Values estimated by a neural network for materials that may not exist

[ML-r²SCAN+rVV10] LaMgAlS4 in Pmn21: effective mass of holes = 1.24 m_e
[ML-r2SCAN meta-GGA] C7H10BrNO4S in P-1, no. 2: effective mass of holes = 8.7 m_e
[ML-r²SCAN+rVV10] Cs2O2 in Im-3m, no. 229: effective mass of holes = 2.49 m_e
[ML-r²SCAN+rVV10] CsV2HSe9 in C2/c, no. 15: effective mass of holes = 3.8 m_e
[ML-r²SCAN+rVV10] Y3BiO6 in Pm, no. 6: effective mass of holes = 1.67 m_e
[ML-r2SCAN meta-GGA] Rb2Pb(SeO3)2 in R-3m: effective mass of holes = 3.23 m_e
[ML-r²SCAN+rVV10] C10H14PtN8O2 in C2/m, no. 12: effective mass of holes = 3.8 m_e
[ML-r2SCAN meta-GGA] ordered K0.5Na0.5CuP2Se5 in P21/c, no. 14: effective mass of holes = 3.3 m_e
[ML-r2SCAN meta-GGA] La(OH)2F in I4mm, no. 107: effective mass of holes = 1.96 m_e
[ML-r2SCAN meta-GGA] Bi2WS6 in C2/m: effective mass of holes = 0.73 m_e
[ML-r²SCAN+rVV10] Rb3Ca3YSc2Br18 in P21/c, no. 14: effective mass of holes = 9.9 m_e
[ML-r²SCAN+rVV10] Na2Sc2HfSe6 in C2/m, no. 12: effective mass of holes = 0.54 m_e
[ML-r2SCAN meta-GGA] SnIrTe in P21/c: effective mass of holes = 0.34 m_e
[ML-r2SCAN meta-GGA] Ag2MgHfO4 in Pbcn: effective mass of holes = 1.95 m_e
[ML-r²SCAN+rVV10] K3FTe in Pm-3m, no. 221: effective mass of holes = 1.23 m_e
[ML-r2SCAN meta-GGA] C5H4ClN3O2 in C2/c, no. 15: effective mass of holes = 5.7 m_e